# A fitted model's guesses for materials that may not exist (not simulated directly)

[ML-r²SCAN+rVV10] amorphous SiO2-Al2O3-TiO2 (molar ratio 57.5:25:17.5) (remark: a learned potential made the glass): formation energy relative to the pure elements = -3.07 eV per atom
[ML-r²SCAN+rVV10] amorphous SnO2-GeO2-TiO2 (molar ratio 52:38:10) (remark: a learned potential made the glass): formation energy relative to the pure elements = -1.84 eV per atom
[ML-r²SCAN+rVV10] amorphous Zn54Si35Sn11 oxide (remark: a learned potential made the glass): formation energy relative to the pure elements = -2.18 eV per atom
[ML-r²SCAN+rVV10] amorphous Al2O3-TeO2-In2O3 (molar ratio 31.5:46.2:22.3) (remark: a learned potential made the glass): formation energy relative to the pure elements = -2.18 eV per atom
[ML-r²SCAN+rVV10] amorphous Co40H60 (ρ = 2.671 g/cm³) (remark: a learned potential made the glass): formation energy relative to the pure elements = 0.32 eV per atom
[ML-r²SCAN+rVV10] amorphous Se42K30Hf28 (remark: a learned potential made the glass): formation energy relative to the pure elements = -1.13 eV per atom
[ML-r²SCAN+rVV10] amorphous La2O3-ZrO2 (molar ratio 57.5:42.5) (remark: a learned potential made the glass): formation energy relative to the pure elements = -3.71 eV per atom
[ML-r²SCAN+rVV10] amorphous Ti55Nb27Bi11Si7 oxide (remark: a learned potential made the glass): formation energy relative to the pure elements = -2.97 eV per atom